Estimated by a model fitted to DFT

| formula | method | remark | work of separation [J/m²] |
|---|---|---|---|
| TaO<sub>2</sub>(101) (P4<sub>2</sub>/mnm)/InVO<sub>4</sub>(010) (Cmcm) junction | ML-estimated r²SCAN+rVV10 | this method failed a lab check: work of separation | 1.61 |
| AgMg(110) in contact with Sr-ended SrVO<sub>3</sub>(001) (cubic perovskite structure) | ML-estimated r²SCAN+rVV10 | this method has passed no lab check, and failed one on pairs that react | 0.98 |
| BiO<sub>2</sub>(100) (C2/c)/SnWO<sub>4</sub>(010) (Pnna) junction | ML-estimated r²SCAN+rVV10 | - | 2.14 |
| Li(110) (Im-3m)/Tb(10-11) (P6<sub>3</sub>/mmc) junction | ML-estimated r²SCAN+rVV10 | - | 1.33 |
| Fe<sub>2</sub>B(001) (I4/mcm)/Li(110) (Im-3m) junction | ML-estimated r²SCAN+rVV10 | - | 2.6 |
| Fm-3m LaH2(111) on Cmcm BaZnOS(110) | ML-estimated r²SCAN+rVV10 | this method failed a lab check: work of separation | 1.59 |
| Tc(0001) (P6<sub>3</sub>/mmc)/SrCaGe(001) (Pnma) junction | ML-estimated r²SCAN+rVV10 | this method failed a lab check: work of separation | 2.11 |
| K<sub>3</sub>AuO(110) (Pm-3m)/B<sub>6</sub>P(10-11) (R-3m) junction | ML-estimated r²SCAN+rVV10 | - | 0.68 |
| Ti<sub>3</sub>AlC(100) (Pm-3m)/Zr<sub>2</sub>Si(001) (I4/mcm) junction | ML-estimated r²SCAN+rVV10 | - | 3.8 |
| NdGa<sub>2</sub>(0001) (P6/mmm)/Nb<sub>3</sub>Te<sub>4</sub>(10-10) (P6<sub>3</sub>/m) junction | ML-estimated r²SCAN+rVV10 | - | 1.8 |
| C2/m Ni3Sn4(001) on I4/mmm Ba2ZrO4(001) | ML-estimated r²SCAN+rVV10 | this method failed a lab check: work of separation | 0.81 |
| TaN(11-20) (P-62m)/VB(001) (Cmcm) junction | ML-estimated r²SCAN+rVV10 | - | 3.53 |
| YB<sub>2</sub>(11-20) (P6/mmm)/ZrGe<sub>2</sub>(021) (Cmcm) junction | ML-estimated r²SCAN+rVV10 | - | 2.26 |
| AuSn<sub>4</sub>(001) (Ccce)/Rh(110) (Fm-3m) junction | ML-estimated r²SCAN+rVV10 | - | 3.45 |
| CuAl(001) (C2/m)/ScRh<sub>3</sub>(100) (Pm-3m) junction | ML-estimated r²SCAN+rVV10 | - | 5.52 |
| Fm-3m CaO(100) on Cmce P(010) | ML-estimated r²SCAN+rVV10 | - | 0.44 |
| Li(100) (Im-3m)/Y<sub>5</sub>Si<sub>3</sub>(10-10) (P6<sub>3</sub>/mcm) junction | ML-estimated r²SCAN+rVV10 | - | 1.51 |
| Mo<sub>3</sub>Ga(110) (Pm-3n)/Sr<sub>3</sub>SiO(100) (Pnma) junction | ML-estimated r²SCAN+rVV10 | this method failed a lab check: work of separation | 2.36 |
| Sr(111) on Ta3N5(011) (pseudobrookite structure) | ML-estimated r²SCAN+rVV10 | this method failed its lab check | 2.11 |
| Zr<sub>5</sub>Al<sub>3</sub>C(10-10) (P6<sub>3</sub>/mcm)/CsF(100) (Fm-3m) junction | ML-estimated r²SCAN+rVV10 | this method failed a lab check: work of separation | 0.66 |
| Be(0001) (P6<sub>3</sub>/mmc)/In<sub>6</sub>S<sub>7</sub>(001) (P2<sub>1</sub>/m) junction | ML-estimated r²SCAN+rVV10 | this method failed a lab check: work of separation | 1.05 |
| AlAs(110) (F-43m)/InS(100) (Pnnm) junction | ML-estimated r²SCAN+rVV10 | - | 0.53 |
| ZnSnAs<sub>2</sub>(110) (I-42d)/CdSnAs<sub>2</sub>(110) (I-42d) junction | ML-estimated r²SCAN+rVV10 | - | 1.46 |
| Ta(100) (Im-3m)/LaCd(110) (Pm-3m) junction | ML-estimated r²SCAN+rVV10 | - | 2.75 |